Rough figures, taken from calculations and perturbed at random.

For the carbon-hydrogen pair (C(O)–H(i)) in HfZrO4 (Pc, an ordered alloy), we find the approximate r2SCAN transition level (3+/+) above Ev to be about 1.6 eV.
For a system consisting of the lutetium-strontium pair (Lu(Hf)–Sr(Hf)) in monoclinic HfO2 (P21/c) (remark: the host may rearrange around Lu_Hf–Sr_Hf(+2); the host may rearrange around Lu_Hf–Sr_Hf(0)), the approximate r2SCAN transition level (2+/0) above Ev is about 0.03 eV.
In the approximate HSE06 description of the strontium-strontium pair (Sr(Hf)–Sr(Hf)) in baddeleyite-type HfO2 (remark: the host may rearrange around Sr_Hf–Sr_Hf(+1); a lower state of Sr_Hf–Sr_Hf(+1) may be missing; the host may rearrange around Sr_Hf–Sr_Hf(0)), the donor level (+/0) above Ev is about 0.18 eV.
The transition level (3-/4-) above Ev for the calcium-vacancy pair (Ca(Al)–V(Al)) in wurtzite AlN (P63mc) (remark: Ca_Al–v_Al(-4) may not be converged; Ca_Al–v_Al can rearrange into a lower defect), according to approximate HSE06, is about 2.96 eV.
In the case of the magnesium-titanium pair (Mg(Zr)–Ti(Zr)) in monoclinic ZrO2, the triple acceptor level (2-/3-) above Ev from approximate HSE06 is about 3.89 eV.
System: Ta on Hf's site in HfO2 (Pca21) (remark: some electrons of Ta_Hf(-3) may be the host's own); functional: approximate PBE0; transition level (-/3-) above Ev: 6.33 eV.
For a system consisting of the oxygen-oxygen pair (O(i)–O(i)) in A-type La2O3, the approximate HSE06 transition level (2+/0) above Ev is 0.82 eV.
For the transition level (+/-) above Ev of the indium-vacancy pair (In(Cd)–V(Cd)) in sphalerite-type CdTe, approximate HSE06 yields 0.38 eV.
With exchange and correlation described by approximate HSE06, the transition level (3-/4-) above Ev for the tantalum-yttrium pair (Ta(Hf)–Y(Hf)) in ferroelectric orthorhombic HfO2 (remark: some electrons of Ta_Hf–Y_Hf(-3) may be the host's own; some electrons of Ta_Hf–Y_Hf(-4) may be the host's own) is 5.93 eV.
Density functional theory with approximate HSE06 puts the transition level (0/2-) above Ev for the silicon-oxygen pair (Si(C)–O(i)) in 4H-SiC (P63mc) at about 2.68 eV.
Modelling the yttrium-zinc pair (Y(Al)–Zn(Al)) in corundum (Al2O3) with approximate PBE0, one finds that the acceptor level (0/-) above Ev is about 2.05 eV.
Based on approximate r2SCAN, the double acceptor level (-/2-) above Ev for the nitrogen-silicon pair (N(O)–Si(Hf)) in zircon-type HfSiO4 is estimated at about 4.6 eV.
